Within ML-r2SCAN, IO$_{2}$S$_{2}$Sc$_{3}$ in P3m1 is found to have an estimated band gap of 1.2 eV.